# ML estimates

- MgTe/AlAs0.625P0.375 on GaAs(001): ML-HSE06 + SOC (remark: this method failed a lab check) Ec(AlAs0.625P0.375) - Ec(MgTe) -0.3 eV
- Zn3TeSe2 (space group Cc, monoclinic), aluminum dopant on a zinc site (Al_Zn), in the growth that favours it most: ML-r2SCAN+rVV10 with HSE06 band edges (remark: further charges may be stable) defect formation energy E^f for a mid-gap Fermi level 0.1 eV
- Ba2Mg2Al6Te13 (space group R-3, rhombohedral): ML-HSE06 predicted band-gap energy 2.4 eV
- RaGaBO4 (space group I-4, tetragonal): ML-r2SCAN shear elastic modulus 40 GPa
- Ga(010) on YF3(111) (β-YF3 structure): ML-r2SCAN+rVV10 (remark: this method failed a lab check) interface separation energy 0.4 J m-2
- CaFe2Si2 (space group P21/c), neutral Si vacancy, Si-rich: ML-r2SCAN defect formation energy 2.6 eV
- InGaSe3 (space group Pmmn, orthorhombic): ML-r2SCAN+rVV10 electron band mass 0.22 m_0
- Rb6Al3SbTe9 (space group Pmna, orthorhombic): ML-r2SCAN and r2SCAN+rVV10 ε∞ 5.1
- BaCd(HfO3)2 (space group R-3, rhombohedral): ML-HSE06 predicted band-gap energy 5.1 eV
- Li4Ga3Ti3O12Br (space group P-43n, cubic): ML-r2SCAN electron band mass 1.8 m_0
- C16H16ClNO2S2 (space group Pc): ML-r2SCAN formation energy per atom -0.1 eV atom⁻¹
- NaTl2PaS4 (space group P2/m, monoclinic): ML-r2SCAN+rVV10 hole effective mass mh* 0.6 m_0